These calculated values have been blurred a little, so none is exact

Q: What does approximate HSE06 give for a H atom at an interstitial site paired with an O_i interstitial in HfO2 (Pca21)?
A: The ε(+2/+1) − E_V is 0.61 eV.